# Properties predicted by machine learning for real and hypothetical materials (not simulated directly)

VB/Si(110) by ML-r²SCAN with HSE06 band edges (remark: this method failed a lab check) => n-type barrier height 0.5 eV
EuLa3 in #221 by ML-r2SCAN => bulk modulus B_0 21 GPa
a-Co0.48Fe0.39B0.13 by ML-r2SCAN (remark: a learned potential made the glass) => per-atom formation energy 0.0 eV/atom
BaIrGe in #198 by ML-r2SCAN => bulk modulus B_0 76 GPa
CuTeSeI in #1 by ML-r²SCAN+rVV10 => CBM effective mass 0.6 m0
MgHf2ZrN4 in #74, (310) surface by ML-r2SCAN => work function Φ 2.0 eV
TiN(001) on top of YF3(111) (β-YF3 structure) by ML-r²SCAN+rVV10 (remark: this method failed a lab check) => reversible work per unit area to separate the interface into two free surfaces 0.9 J/m²
TiCdGa2Cu2Te7 in #12, (010) surface by ML-r2SCAN => surface energy γ 0.3 J/m²
Hg2BeTe3 in Cmc21, Al on Be's site by ML-HSE06 (remark: further charges may be stable) => (+1/0) charge transition level above the VBM 1.2 eV
amorphous SiO2/HfO2 with an oxide layer of 75% Zr and 25% Th by ML-r2SCAN (remark: a learned potential made the glass; this method failed a lab check; the HfO2 is largely crystalline) => threshold voltage shift -0.18 V
melt-quenched amorphous Si0.51Sc0.17Al0.17Mg0.15O1.68 by an ML model of a learned potential => mass density 2.7 g cm⁻³
Sc2TeSe2 in #71, (013) surface, from the bulk band edges by ML-HSE06 => ionisation energy 5.6 eV